Surrogate-model predictions

Compound  Theory  Remark  Work of separation [J m⁻²]
Pn-3m Ag2O(100) on P3121 GeO2(10-11)  ML-estimated r2SCAN+rVV10  -  1.13
Ti(0001) on LaB6(111) (calcium hexaboride structure)  ML-estimated r2SCAN+rVV10  this method has passed no lab check, and failed one on pairs that react  3.51
cubic Na(110)/hexagonal ThNi₂(101̄1) stack  ML-estimated r2SCAN+rVV10  -  0.93
hexagonal Cd(0001)/cubic Rb₃AuO(110) stack  ML-estimated r2SCAN+rVV10  this method failed a lab check: work of separation  0.59
P63/mmc Ti3SiC2(0001) on Fd-3m NdMg2(111)  ML-estimated r2SCAN+rVV10  -  3.3
tetragonal PbTiO₃(100)/tetragonal La₂O₂Te(102) stack  ML-estimated r2SCAN+rVV10  -  1.61
cubic ScPd₃(100)/cubic ScAuSn(100) stack  ML-estimated r2SCAN+rVV10  this method failed a lab check: work of separation  2.82
tetragonal Cu₂CdSnTe₄(101)/monoclinic MgV₂O₆(001) stack  ML-estimated r2SCAN+rVV10  -  0.25
Ce(001)/N-terminated ε-Fe2N-type Ta₂N(1̄21̄1) stack  ML-estimated r2SCAN+rVV10  this method has passed no lab check, and failed one on pairs that react  2.98
hexagonal TaB₂(101̄1)/rhombohedral GeSb₂Te₄(0001) stack  ML-estimated r2SCAN+rVV10  this method failed a lab check: work of separation  0.75
Ga(010)/δ-MoN-type MoN(101̄1) stack  ML-estimated r2SCAN+rVV10  this method has passed no lab check, and failed one on pairs that react  2.47
orthorhombic Ru₅Si₃(010)/hexagonal TiB₂(0001) stack  ML-estimated r2SCAN+rVV10  -  5.79
cubic NaBr(100)/tetragonal CdSnAs₂(100) stack  ML-estimated r2SCAN+rVV10  -  0.19
cubic Cu₃Au(111)/cubic YB₁₂(111) stack  ML-estimated r2SCAN+rVV10  -  3.82
cubic ScAl₃(110)/tetragonal TiAlN₂(110) [rock salt (100)] stack  ML-estimated r2SCAN+rVV10  -  1.41
Pnma NiGe(001) on P42/mnm IrO2(101)  ML-estimated r2SCAN+rVV10  -  2.06
tetragonal TiAl₃(112)/rhombohedral LaAlO₃(112̄0) stack  ML-estimated r2SCAN+rVV10  this method failed a lab check: work of separation  1.51
tetragonal In(101)/monoclinic Lu₂WO₆(001) stack  ML-estimated r2SCAN+rVV10  this method failed a lab check: work of separation  0.77
cubic SrTl(100)/tetragonal Cu₂CdSnS₄(001) stack  ML-estimated r2SCAN+rVV10  this method failed a lab check: work of separation  2.38
hexagonal Ru(0001)/cubic Ar(111) stack  ML-estimated r2SCAN+rVV10  this method failed a lab check: work of separation  0.18
trigonal Sc₂C(011̄1)/orthorhombic FeB(110) stack  ML-estimated r2SCAN+rVV10  -  3.7
cubic MgCu₂(111)/hexagonal Ta₂AlC(0001) stack  ML-estimated r2SCAN+rVV10  -  4.31
hexagonal Zn(101̄0)/monoclinic V₂O₅(001) stack  ML-estimated r2SCAN+rVV10  this method failed a lab check: work of separation  0.97
I4/mmm WSi2(001) on Pm-3m TbMg(110)  ML-estimated r2SCAN+rVV10  -  3.08
rhombohedral PdCoO₂(0001)/tetragonal WSi₂(101) stack  ML-estimated r2SCAN+rVV10  -  5.13
Cmcm TaB(111) on Fm-3m Al(100)  ML-estimated r2SCAN+rVV10  -  3.61
cubic Fe₃Al(110)/cubic ZrO₂(110) stack  ML-estimated r2SCAN+rVV10  this method failed a lab check: work of separation  1.82
Cu(111)/β-YF3-type YF₃(111) stack  ML-estimated r2SCAN+rVV10  this method failed a lab check: a work of adhesion's change between two substrates  0.53
TiO₂(101) (P4₂/mnm)/tetragonal HfO₂(001) stack  ML-estimated r2SCAN+rVV10  -  1.87
tetragonal Zr₅Te₄(110)/cubic Ta(110) stack  ML-estimated r2SCAN+rVV10  -  2.1
monoclinic TiS₃(001)/cubic CdSe(110) stack  ML-estimated r2SCAN+rVV10  -  0.24
cubic Au(111)/tetragonal In(110) stack  ML-estimated r2SCAN+rVV10  -  1.83